ML-DFT-r2SCAN gives Th3NpCu3MoO14 [P-3] a Debye temperature θ_D of 408 K.